ML estimates for possibly hypothetical materials (not calculations)

crystal & space group & theory & bulk modulus [GPa] \\
\hline
O5 Rb4 Te1 & P$\bar{1}$ & ML-r2SCAN meta-GGA & 39.5 \\
As4 Ga2 Sr3 & C2/c & ML-r2SCAN+rVV10 & 48.3 \\